Estimated by a model fitted to DFT

With estimated r²SCAN+rVV10, we obtain for a hexagonal sodium peroxide (10-10)/tetragonal CdZnTe2 (112) [zincblende (110)] stack a work of separation of 0.97 J/m².
With estimated r²SCAN+rVV10, we obtain for a tetragonal VNi3 (112)/orthorhombic scandium aluminate (110) stack (remark: this method failed a lab check: work of separation) a work of separation of 1.99 J/m².
Calculations on a film of aluminum (111) on Nb-terminated Nb2AlC (0001) with estimated r²SCAN+rVV10 (remark: this method has passed no lab check, and failed one on pairs that react) yield a work of separation of 3.96 J/m².
Calculations on an orthorhombic BaPd (010)/rhombohedral diyttrium carbide (10-14) stack with estimated r²SCAN+rVV10 yield a work of separation of 0.85 J/m².
With estimated r²SCAN+rVV10, we obtain for a tetragonal CoGa3 (001)/cubic manganese(II) oxide (100) stack (remark: this method failed a lab check: work of separation) a work of separation of 1.48 J/m².
With estimated r²SCAN+rVV10, we obtain for a hexagonal PtSn (10-10)/hexagonal lithium phosphide (0001) stack (remark: this method failed a lab check: work of separation) a work of separation of 1.05 J/m².
With estimated r²SCAN+rVV10, we obtain for Im-3m Li(110) on Imma MgB7(011) (remark: this method failed a lab check: work of separation) a work of separation of 2.58 J/m².
With estimated r²SCAN+rVV10, we obtain for a fcc palladium (110)/cubic trimolybdenum silicide (100) stack a work of separation of 4.92 J/m².
Calculations on an orthorhombic zirconium digermanide (001)/hexagonal zirconium (10-11) stack with estimated r²SCAN+rVV10 yield a work of separation of 3.69 J/m².
Calculations on a film of cobalt (0001) on TiAl-terminated Ti3AlC (001) with estimated r²SCAN+rVV10 (remark: this method has passed no lab check, and failed one on pairs that react) yield a work of separation of 3.69 J/m².
Calculations on a scheelite-type CaZnF4 (001)/cubic carbon (110) stack with estimated r²SCAN+rVV10 yield a work of separation of 0.34 J/m².
With estimated r²SCAN+rVV10, we obtain for a bcc tantalum (110)/orthorhombic AlInN2 (110) [wurtzite (10-10)] stack (remark: this method failed a lab check: work of separation) a work of separation of 3.08 J/m².
With estimated r²SCAN+rVV10, we obtain for a CsCl-type LiTl (110)/cubic Nb3Al2C (100) stack a work of separation of 2.04 J/m².
Calculations on a cubic lanthanum tristannide (100)/tetragonal Ti5Se4 (110) stack with estimated r²SCAN+rVV10 yield a work of separation of 1.05 J/m².
Calculations on a perovskite Ti3AlC (100)/rock-salt potassium fluoride (100) stack with estimated r²SCAN+rVV10 (remark: this method failed a lab check: work of separation) yield a work of separation of 0.51 J/m².
Calculations on a cubic gallium phosphide (110)/orthorhombic potassium aurate (011) stack with estimated r²SCAN+rVV10 yield a work of separation of 0.75 J/m².
Calculations on an orthorhombic palladium monogermanide (111)/hexagonal magnesium (0001) stack with estimated r²SCAN+rVV10 yield a work of separation of 2.08 J/m².
Calculations on a cubic SrMg (110)/cubic titanium nitride (100) stack with estimated r²SCAN+rVV10 yield a work of separation of 1.24 J/m².
With estimated r²SCAN+rVV10, we obtain for Fm-3m Pt(111) on P42/m La2Pd2O5(110) (remark: this method failed a lab check: work of separation) a work of separation of 1.95 J/m².
With estimated r²SCAN+rVV10, we obtain for P63/mmc BaNiO3(11-20) on Fm-3m KI(100) a work of separation of 0.55 J/m².
Calculations on a cubic V3Sn (110)/cubic cesium auride (110) stack with estimated r²SCAN+rVV10 (remark: this method failed a lab check: work of separation) yield a work of separation of 1.6 J/m².
With estimated r²SCAN+rVV10, we obtain for P63/mmc Hf3Al3C5(0001) on Fd-3m YNi2(111) a work of separation of 2.91 J/m².
Calculations on a monoclinic Ta2Se3 (10-1)/tetragonal thallium tetrafluoroaluminate (001) stack with estimated r²SCAN+rVV10 (remark: this method failed a lab check: work of separation) yield a work of separation of 0.21 J/m².
With estimated r²SCAN+rVV10, we obtain for a film of palladium (001) on nickel germanide (210) (remark: this method has passed no lab check, and failed one on pairs that react) a work of separation of 3.45 J/m².